Rough figures, taken from calculations and perturbed at random

Compound & Symmetry & Case & Functional & Remark & Result \\
\hline
Sc2O3 & - & mobile interstitial C, q = -2, bixbyite & approximate r2SCAN & - & rate-limiting migration barrier (in all three dimensions) 1.94 eV \\
InP & F-43m & diffusing Zr interstitials carrying total charge +4, zinc-blende & approximate r2SCAN & - & migration barrier (in all three dimensions) 2.54 eV \\
Ge & - & mobile interstitial Sb in the +1 charge state, diamond-cubic & approximate HSE06 & - & migration barrier (in all three dimensions) 0.89 eV \\
YF3 & Pnma & 0 state of Zn in interstitial configuration, orthorhombic & approximate r2SCAN & - & migration barrier (along [0 1 0]) 0.36 eV \\
SnO2 & P42/mnm & interstitial Hf, q = +4, rutile & approximate r2SCAN & - & kinetic barrier to long-range diffusion (along [0 0 1]) 1.5 eV \\
ZnSe & - & interstitially diffusing Ti carrying total charge +1, zinc-blende, unpaired electrons: 3 & approximate r2SCAN & The search reached its limit of time before it had tried every likely hop, so a lower path is likelier than usual; If the spin changes on the way, to 1 unpaired electrons, the barrier in r2SCAN could be as low as 1.28 eV & migration barrier (in all three dimensions) 1.29 eV \\
SiC & - & interstitial Ru, q = 0, 4H & approximate r2SCAN & - & activation energy for migration (within the (0 0 1) plane) 1.81 eV \\
BAs & F-43m & Mg on B moving with a neighbouring V_B carrying total charge -4, zinc-blende & approximate r2SCAN & The guest and the vacancy have formal charges of one sign, so they may repel, and be kept together only by the definition; The r2SCAN search in 216 sites also met a path whose top is at only about 3.3 eV; The program warned of excitonic_instability at the lowest form or on the highest hop, so an electronic state may not be the lowest; At the highest saddle the closed shell isn't the lowest electronic state; In r2SCAN a state with 2 unpaired electrons is lower at the lowest form or the saddle, and no path was calculated in it & long-range migration barrier (in all three dimensions) 3.57 eV \\